monoclinic H<sub>8</sub>PbC<sub>7</sub>S<sub>4</sub>O<sub>18</sub> in #9 | ML-r2SCAN+rVV10 | m<sub>h</sub>* 8.1 mₑ
Pb2CuPaSe5 in Cmc21 | ML-HSE06 | predicted electronic band gap 1.40 eV
Mg3(BO3)2 in P4/n, (001) surface | ML-r2SCAN | H adsorption energy (r2SCAN) 1.68 eV
a-SiO<sub>2</sub>/PO_x/a-HfO<sub>2</sub> (10.9×10¹⁴ P atoms/cm² in the interlayer) | ML-r2SCAN (remark: a learned potential made the glass; this method failed a lab check; the HfO2 is largely crystalline) | ΔV<sub>th</sub> -0.478 V